Within ML-DFT (r2SCAN), HfGe2 on top of AlP(110) is found to have an energy per unit interface area of 0.73 J m-2. PtAl2 on top of Si(110), with interfacial Sb was studied in ML-DFT (r2SCAN), where its energy per unit interface area equals 1.06 J m-2. Within ML-DFT (r2SCAN), GeCoSi on InAlP2(001) is found to have an energy per unit interface area of 1.13 J m-2. Within ML-DFT (r2SCAN), Er5Si3 on top of Si(001), with interfacial H is found to have an energy per unit interface area of 0.49 J m-2. Hf2Cu on GaP(001) was studied in ML-DFT (r2SCAN), where its energy per unit interface area equals -0.42 J m-2. Within ML-DFT (r2SCAN), TaC on top of AlGaN2(10-10) is found to have an energy per unit interface area of 1.51 J m-2. Within ML-DFT (r2SCAN), BaSi6 on top of Si(001), with interfacial P is found to have an energy per unit interface area of -0.02 J m-2. BeAu on top of GaN(10-10) was studied in ML-DFT (r2SCAN), where its energy per unit interface area equals 0.50 J m-2. CaSi on CdTe(001) was studied in ML-DFT (r2SCAN), where its energy per unit interface area equals -0.95 J m-2. NiGe on top of AlN(0001) was studied in ML-DFT (r2SCAN), where its energy per unit interface area equals 2.17 J m-2. Within ML-DFT (r2SCAN), MgRh on top of ZnS(001) is found to have an energy per unit interface area of 0.09 J m-2. FeB4 on top of CdZnTe2(001) was studied in ML-DFT (r2SCAN), where its energy per unit interface area equals 1.86 J m-2.